Machine-learning estimates:

[ML-r2SCAN+rVV10] LaMn8SnS16 in R-3m: free-carrier plasma frequency = 1.6 eV
[ML-DFT (r2SCAN)] KNa2SbF6(11-20) in R3, #146: specific surface energy = 0.3 J m-2
[ML-r2SCAN+rVV10 with HSE06 band edges] AgMg(110) in contact with CaO(001) (rock salt structure): electron barrier height = 2.3 eV
[ML-DFT (r2SCAN)] Sn3O(PO4)3 in P21/m, #11, neutral vacancy on the P sublattice (VP), at the P-rich extreme: energy of formation = 8.6 eV
[ML-r2SCAN+rVV10 with HSE06 band edges] MgSc2S4(100)/RuAs2(010) heterostructure, fit 2: valence band offset of MgSc2S4 with respect to RuAs2 = -1.0 eV
[ML-HSE06+SOC] In0.375Al0.625As0.75Sb0.25/Al0.0625In0.9375P heterojunction (substrate: GaAs(110)) (remark: this method failed a lab check): conduction band offset of In0.9375Al0.0625P with respect to In0.375Al0.625As0.75Sb0.25 = -0.1 eV
[ML-DFT (r2SCAN)] Cd2(SeO4)(OH)2 in P21: electronic contribution to the dielectric constant = 3.1
[ML-r2SCAN+rVV10] melt-quenched amorphous SiCN:H (16 at.% Si, 68 at.% C, 12 at.% N and 4 at.% H, 2.328 g/cc) (remark: a learned potential made the glass): Young's modulus of elasticity = 206 GPa
[ML-r2SCAN+rVV10 with HSE06 band edges] PbClF(001)/ZrSiO4(100) heterostructure: valence band offset of PbClF with respect to ZrSiO4 = 0.9 eV
[ML-DFT (r2SCAN)] Na4Al3Si3O12Cl in C2/m, #12: me* = 0.5 m0
[ML-hybrid DFT (HSE06)] K3YSc2In4Se12 in P1, #1: electronic contribution to the dielectric constant = 5.6
[ML-r2SCAN+rVV10] W(110) in contact with Sc-ended ScB2(0001) (aluminium diboride structure) (remark: this method failed a lab check): interface separation energy = 4.1 J m-2